Neural-network predictions for possibly hypothetical materials.

Calculations on Ac3O4I in P4/mmm, #123 with ML-r2SCAN meta-GGA yield an average linear thermal expansivity at T = 300 K of 11.0 10⁻⁶/K.
Calculations on SrNi2(PO4)2(01-12) surface in R-3, #148 (from the bulk band edges) with ML-r2SCAN+U yield an ionization potential (IP) of 7.06 eV.